ML-r2SCAN+rVV10 predicts that InBi$_3$S$_6$ [Cmc2$_1$] has a conduction-band effective mass of 0.53 m0.
ML-HSE06 with spin-orbit coupling where it matters, over all directions predicts that CuGeSiO$_5$ [Pnma] has a conduction-band effective mass of 13.2 m0.
ML-r2SCAN meta-GGA gives KCa2Si3O8(OH) [P-1] a conduction-band effective mass of 0.50 m0.
ML-r2SCAN+U+rVV10 gives FeF$_2$H [Cmc2$_1$] a conduction-band effective mass of 19.2 m0.
ML-r2SCAN+U gives Sc$_2$YNdS$_2$O$_4$ [Cmcm] a conduction-band effective mass of 1.03 m0.
ML-r2SCAN+rVV10 gives CoY$_2$LaSeCl$_7$ [P2$_1$/c] a conduction-band effective mass of 18.0 m0.
ML-r2SCAN meta-GGA gives CuRbNa$_2$Te$_2$ [Ibam] a conduction-band effective mass of 0.200 m0.
ML-r2SCAN+rVV10 predicts that In$_2$(Hg$_2$O$_4$)(SeO$_3$)$_2$·4H$_2$O [P-1] has a conduction-band effective mass of 0.61 m0.
ML-r2SCAN+U predicts that Ni$_4$Mn$_2$Li$_5$O$_{12}$ [P-1] has a conduction-band effective mass of 3.7 m0.
ML-r2SCAN+rVV10 predicts that Cs2TeBr6 [Fm-3m] has a conduction-band effective mass of 0.46 m0.
ML-r2SCAN+rVV10 gives Li2MnSnS4 [Pna21] a conduction-band effective mass of 1.40 m0.
ML-r2SCAN+rVV10 gives VHSe$_2$ [C2] a conduction-band effective mass of 1.73 m0.
ML-HSE06 with spin-orbit coupling where it matters, over all directions predicts that LiH$_2$PO$_2$ [C2/m] has a conduction-band effective mass of 1.16 m0.
ML-r2SCAN+rVV10 gives LiKCsBr$_3$ [P2$_1$/m] a conduction-band effective mass of 0.42 m0.
ML-r2SCAN+U gives VNb$_2$O$_5$ [P2$_1$] a conduction-band effective mass of 3.2 m0.
ML-r2SCAN+U predicts that Mo$_4$WFe$_5$Sr$_{10}$Se$_{30}$ [P-1] has a conduction-band effective mass of 4.5 m0.
ML-r2SCAN meta-GGA predicts that WTaAgO$_6$ [P6$_3$] has a conduction-band effective mass of 1.80 m0.
ML-r2SCAN+rVV10 predicts that C14H18F2N6O6 [P-1] has a conduction-band effective mass of 6.9 m0.
ML-r2SCAN+U predicts that VSb$_3$P$_6$Si$_{24}$ [P1] has a conduction-band effective mass of 0.88 m0.
ML-r2SCAN meta-GGA predicts that BiAgLuB$_3$O$_8$ [R-3] has a conduction-band effective mass of 1.07 m0.
ML-r2SCAN meta-GGA predicts that ThRbF$_5$ [P2$_1$/c] has a conduction-band effective mass of 12.9 m0.
ML-r2SCAN meta-GGA predicts that BaAsF5 [Pbcm] has a conduction-band effective mass of 1.36 m0.
ML-r2SCAN meta-GGA predicts that KBa2CeO6 [P21/c] has a conduction-band effective mass of 48 m0.
ML-r2SCAN meta-GGA gives NH$_4$ZnBP$_2$O$_8$ [P-1] a conduction-band effective mass of 0.55 m0.